| Formula | Method | Remark | Estimated Tauc gap [eV] |
|---|---|---|---|
| amorphous 49.4WO3-14.9Nb2O5-25.3HfO2-10.3TiO2 (mol%) | ML-r2SCAN with HSE06's shift | a learned potential made the glass; this method failed a lab check | 4.12 |
| a-P14Se36S50 | ML-r2SCAN with HSE06's shift | a learned potential made the glass; this method failed a lab check | 1.95 |
| amorphous 31.6ZrO2-29.4TiO2-13B2O3-26HfO2 (mol%) | ML-r2SCAN with HSE06's shift | a learned potential made the glass; this method failed a lab check | 4.38 |
| amorphous 34.1B2O3-48.5SiO2-17.4Na2O (mol%) | ML-r2SCAN with HSE06's shift | a learned potential made the glass; this method failed a lab check | 6.91 |